# Approximate values from a learned model for real and hypothetical materials

[ML-r2SCAN+rVV10] amorphous Pb58Zr36Ba6 oxide (remark: a learned potential made the glass): material density = 6.98 g/cc